| Crystal | Symmetry | Case | Method | Remark | Result |
|---|---|---|---|---|---|
| trigonal F10 K5 Li2 Nd1 | P3̄m1, #164 | - | ML-r2SCAN | without LO-TO splitting | highest phonon wavenumber at q = 0 (without LO–TO splitting) 551 cm^-1 |
| junction between InGaSb (18.75% In) and InP, (001) orientation, at the in-plane lattice constant of AlAs₀.₂₅Sb₀.₇₅ | - | - | ML-HSE06 + spin-orbit coupling | this method failed a lab check | valence-band offset (first layer minus the second layer) 1.03 eV |
| junction between LaInO₃ and BaSn₀.₂₅Zr₀.₇₅O₃, (001) orientation, at the in-plane lattice constant of PbZr₀.₅Sn₀.₅O₃ | - | - | an ML model of a dielectric-dependent hybrid + spin-orbit coupling | this method failed a lab check | conduction-band offset (second layer minus the first layer) 0.35 eV |
| tetragonal Ba1 Ca1 La2 Sn1 | P4/mmm, #123 | - | ML-r2SCAN | - | plasma energy ħω_p 2.41 eV |
| rhombohedral Cr4 Sn1 Te8 | R3̄m, #166 | - | ML-r2SCAN+rVV10 | - | plasma energy ħω_p 2.09 eV |
| tetragonal Ca1 Cu4 Ga8 | I4/mmm, #139 | - | ML-r2SCAN | - | bulk modulus 91 GPa |
| amorphous Sn52Ga26Zr22 oxide | - | - | ML-r2SCAN | a learned potential made the glass | dielectric constant κ (static) 15.3 |
| junction between GaPSb (75% Sb) and AlAs, (001) orientation, at the in-plane lattice constant of InAs₀.₃₇₅Sb₀.₆₂₅ | - | - | ML-HSE06 + spin-orbit coupling | this method failed a lab check | valence-band offset (first layer minus the second layer) 0.64 eV |
| ZnSe/In0.5Al0.375Ga0.125As0.875Sb0.125 on Al0.125Ga0.875Sb(001) | - | - | ML-HSE06 + spin-orbit coupling | this method failed a lab check | valence-band offset (first layer minus the second layer) -0.60 eV |
| RbAg3Se2 | C2/m | neutral Ag vacancy, Ag-rich | ML-r2SCAN | - | formation enthalpy 0.38 eV |
| TlErO3 | Cm | - | ML-r2SCAN | without LO-TO splitting | highest phonon wavenumber at q = 0 (without LO–TO splitting) 578 cm^-1 |
| amorphous Si39Mg28Al21B12 oxynitride with 60% N | - | - | ML-r2SCAN with HSE06's shift | a learned potential made the glass; this method failed a lab check | estimated Tauc bandgap Eg 4.66 eV |
| Y3Ag3HfSe8 | R-3m | - | ML-r2SCAN+rVV10 | - | bulk modulus 57 GPa |
| monoclinic In2 Nb1 O11 Pd1 Sn2 | P2₁/c, #14 | - | ML-r2SCAN | - | E_form -1.85 eV/atom |
| monoclinic Cu1 In2 La2 | C2/m, #12 | - | ML-r2SCAN, from the Fermi surface | - | mean free-carrier plasma frequency ωpl 2.30 eV |
| orthorhombic As5 Ba2 In5 | Pnma, #62 | (211)-oriented surface | ML-r2SCAN+rVV10 | - | ionisation energy 3.86 eV |
| monolayer α-In2Se3 (octahedral In down) on NiAl(110) | - | - | ML-r2SCAN+rVV10 with HSE06 band edges | this method failed a lab check | ΦBn -0.15 eV |
| junction between In₀.₅₆₂₅Al₀.₄₃₇₅As₀.₉₃₇₅P₀.₀₆₂₅ and InAlAs (12.5% In), (001) orientation, at the in-plane lattice constant of In₀.₅₆₂₅Ga₀.₄₃₇₅As | - | - | ML-HSE06 + spin-orbit coupling | this method failed a lab check | conduction-band offset (second layer minus the first layer) 0.26 eV |
| PdSi(011) (Pnma)/SrP(101̄0) (P6̄2m) stack | - | - | ML-r2SCAN+rVV10 | this method failed a lab check | ideal work of separation (W_sep) 1.78 J m-2 |
| a-Al₀.₅Si₀.₅O₁.₀₇N₀.₄₆–Si₃Ge interface | - | - | ML-r2SCAN with hybrid band edges | a learned potential made the glass; this method failed a lab check | conduction-edge offset (insulator minus the semiconductor) 2.16 eV |
| crystalline Hf₃TaN₄/a-Al₂O₃ interface, with 4.5 O/nm² at the interface | - | - | ML-r2SCAN | a learned potential made the glass; this method failed a lab check | effective work function (EWF) 4.22 eV |
| hexagonal Ag1 Nb1 O2 | P6₃/mmc, #194 | interstitial lithium (Liᵢ) | ML-HSE06 | further charges may be stable | (+/0) charge transition level above the VBM 0.99 eV |
| tetragonal Mn1 Mo1 O6 Ta1 | P4₂nm, #102 | - | ML-r2SCAN | - | modulus of elasticity in shear 86 GPa |
| trigonal O8 Rb1 Se2 Y1 | P3̄, #147 | - | ML-r2SCAN | - | conduction-band effective mass 0.68 m0 |
| Si₀.₅₄Al₀.₂₅Mg₀.₂₁O₁.₆₆₅ glass | - | - | ML-r2SCAN | a learned potential made the glass | formation energy per atom -2.97 eV/atom |
| triclinic Ag1 La2 O8 P2 | P1̄, #2 | - | ML-r2SCAN | - | estimated energy band gap 1.32 eV |
| orthorhombic La3 O7 Ta1 | C222₁, #20 | lanthanum diffusion via vacancies, ion charge: 3, path: the easiest | ML-HSE06 on a learned potential's paths | - | activation barrier for hopping 1.92 eV |
| hexagonal B7 Be2 C7 Hf8 | P6̄m2, #187 | - | ML-r2SCAN | - | modulus of elasticity in shear 221 GPa |
| tetragonal Al4 Ir5 Mo1 | P4/mmm, #123 | pair of Ir_Mo and Mo_Ir antisite defects, charge: 0 | ML-r2SCAN | - | energy cost of swapping two nearby atoms 0.94 eV |
| Ge₁₈Se₄Te₇₈ glass | - | - | ML-r2SCAN+rVV10 | a learned potential made the glass | modulus of elasticity 18.9 GPa |
| trigonal C3 In2 Mn8 N3 | P3̄m1, #164 | - | ML-r2SCAN | - | plasma energy ħω_p 2.09 eV |
| a-Dy₀.₈Sc₀.₂O₁.₀₉N₀.₂₇–single-layer MoS₂ interface | - | - | ML-r2SCAN with hybrid band edges | a learned potential made the glass; this method failed a lab check; 4f levels left out | conduction-edge offset (insulator minus the semiconductor) 2.80 eV |